Properties predicted by machine learning for real and hypothetical materials

## glassy SiO2-Y2O3-B2O3 (molar ratio 78.8:14.5:6.7)
ML-r2SCAN+rVV10 results
remark: a learned potential made the glass
energy of formation ΔE_f: -3.13 eV/atom

## amorphous Ta40Zn35Ag25 oxide
ML-r2SCAN+rVV10 results
remark: a learned potential made the glass
energy of formation ΔE_f: -2.24 eV/atom

## glassy Se67As21Sn12
ML-r2SCAN+rVV10 results
remark: a learned potential made the glass
energy of formation ΔE_f: -0.11 eV/atom

## glassy Si0.5C0.5 (mass density 1.638 g cm⁻³)
ML-r2SCAN+rVV10 results
remark: a learned potential made the glass
energy of formation ΔE_f: 0.38 eV/atom

## glassy Ta2O5-La2O3-Al2O3 (molar ratio 52:27:21)
ML-r2SCAN+rVV10 results
remark: a learned potential made the glass
energy of formation ΔE_f: -3.29 eV/atom

## glassy Al2O3-La2O3-SrO (molar ratio 44.5:37.3:18.2)
ML-r2SCAN+rVV10 results
remark: a learned potential made the glass
energy of formation ΔE_f: -3.47 eV/atom

## amorphous Zr48H16N36 at 1.387 g/cm³
ML-r2SCAN+rVV10 results
remark: a learned potential made the glass
energy of formation ΔE_f: -1.27 eV/atom

## glassy ZnO-SnO2-MgO (molar ratio 66:23:11)
ML-r2SCAN+rVV10 results
remark: a learned potential made the glass
energy of formation ΔE_f: -1.75 eV/atom

## glassy Te63Se22In15
ML-r2SCAN+rVV10 results
remark: a learned potential made the glass
energy of formation ΔE_f: -0.11 eV/atom

## amorphous Bi63Al30Ca7 oxide
ML-r2SCAN+rVV10 results
remark: a learned potential made the glass
energy of formation ΔE_f: -1.98 eV/atom

## glassy Ta2O5-Na2O (molar ratio 65:35)
ML-r2SCAN+rVV10 results
remark: a learned potential made the glass
energy of formation ΔE_f: -2.87 eV/atom

## glassy Ta2O5-Bi2O3-SnO2 (molar ratio 55.7:18.3:26.1)
ML-r2SCAN+rVV10 results
remark: a learned potential made the glass
energy of formation ΔE_f: -2.60 eV/atom

## amorphous Zn76W24 oxide
ML-r2SCAN+rVV10 results
remark: a learned potential made the glass
energy of formation ΔE_f: -1.83 eV/atom

## glassy Mg0.89Ba0.11O0.73N0.18
ML-r2SCAN+rVV10 results
remark: a learned potential made the glass
energy of formation ΔE_f: -2.32 eV/atom

## glassy B2O3-SiO2-Al2O3-BaO (molar ratio 20.8:37.5:18.1:23.6)
ML-r2SCAN+rVV10 results
remark: a learned potential made the glass
energy of formation ΔE_f: -3.01 eV/atom

## amorphous Ca64Ti27Al9 oxide
ML-r2SCAN+rVV10 results
remark: a learned potential made the glass
energy of formation ΔE_f: -3.28 eV/atom

## glassy Nb41B38Si21 (mass density 2.821 g cm⁻³)
ML-r2SCAN+rVV10 results
remark: a learned potential made the glass
energy of formation ΔE_f: -0.08 eV/atom

## glassy Sb55Te25As20
ML-r2SCAN+rVV10 results
remark: a learned potential made the glass
energy of formation ΔE_f: 0.09 eV/atom

## Ge–B–O–N glass (30.3 at.% Ge, 6.7 at.% B, 47.9 at.% O and 15.1 at.% N)
ML-r2SCAN+rVV10 results
remark: a learned potential made the glass
energy of formation ΔE_f: -1.46 eV/atom

## amorphous Cu74Ta8Y18
ML-DFT-r2SCAN results
remark: a learned potential made the glass
energy of formation ΔE_f: -0.03 eV/atom

## glassy ZrO2-TiO2-Bi2O3 (molar ratio 54.1:43.9:2)
ML-r2SCAN+rVV10 results
remark: a learned potential made the glass
energy of formation ΔE_f: -3.44 eV/atom

## amorphous Sn51B23Si15Zn11 oxide
ML-r2SCAN+rVV10 results
remark: a learned potential made the glass
energy of formation ΔE_f: -2.04 eV/atom

## amorphous Zr68B32 at 2.140 g/cm³
ML-r2SCAN+rVV10 results
remark: a learned potential made the glass
energy of formation ΔE_f: -0.16 eV/atom

## amorphous Ni67Fe20B13
ML-DFT-r2SCAN results
remark: a learned potential made the glass
energy of formation ΔE_f: 0.00 eV/atom